Calculated results with some random noise added

According to approximate HSE06, Ni diffusing interstitially in hexagonal lanthana (q=+2, unpaired electrons: 2) (remark: The lowest form's or the saddle's largest moves, in the smaller cell and then in HSE06, add up to over 0.8 Å, so HSE06's value is less sure) has an Em in the (0 0 1) plane of 0.77 eV.
According to approximate HSE06, O-vacancy-assisted migration of O-site S in wurtzite beryllium oxide (q=+2) has an Em in the (0 0 1) plane of 2.89 eV.
At the approximate HSE06 level, the O_i defect in α-aluminum oxide [R-3c] shows a (2-/0) level relative to the valence band maximum of 4.02 eV.
According to approximate HSE06, W diffusing interstitially in bixbyite yttria (q=+2, unpaired electrons: 2) has a 3D migration barrier of 2.52 eV.